# Estimates from a network trained on simulations for real and hypothetical materials

crystal  symmetry  functional  remark  result
BaTiIrO6  P-3m1  ML-hybrid DFT (HSE06)  -  electronic permittivity 5.21
non-crystalline Si-Ge-Nb-O-N (cation ratio Si:Ge:Nb = 59:27:14, N/(N+O) = 0.65)  -  ML-r²SCAN+rVV10  a learned potential made the glass  Young's modulus 154 GPa
La3HfMg7In4Cu (10-1) surface  P2/m  ML-RPBE  -  adsorption energy of S by RPBE -2.59 eV
Mn2SnSb  Pnma  ML-DFT (r2SCAN)  -  bulk modulus 53 GPa
junction between Al0.5Ga0.5As0.5625P0.4375 and GaAs, (001) orientation, at the in-plane lattice constant of GaAs  -  ML-HSE06+SOC  this method failed a lab check  hole barrier from the first layer into the second -0.43 eV
VMn2Co5  Amm2  ML-DFT (r2SCAN)  -  plasma frequency 3.08 eV
non-crystalline Si–Te (42 at.% Si and 58 at.% Te)  -  an ML model of a learned potential  -  density 4.11 g/cm³
BiHfSbO6  P-31c  ML-DFT (r2SCAN)  -  bulk modulus 145 GPa